Estimates, from a fitted model

# ML-estimated volume per atom [Å³]; ML-estimated melting point [kelvin]; ML-estimated shear modulus μ [GPa]; ML-estimated Debye temperature [kelvin]; ML-estimated bulk modulus [GPa]
Rb3SiPS7, 27.5 880 8.6 191 17.7
Ga2H12C3S7N2, 13.89 560 7.5 255 12.4
PIn2, 24.3 770 23.8 213 50
La4Nd6Mo9O36, 13.54 1800 52 395 119
NbNa2O4, 13.50 1200 34.7 433 62
CeCu0.2Si4Ni8.8, 12.54 1600 75 412 168
InICl6, 29.7 430 5.8 143 10.1
Cs3B3F10, 18.76 510 5.9 160 13.1